Surrogate-model predictions:

ML-DFT-HSE06 gives Li2ScPrSe4 in I-4 a refractive index of 2.4.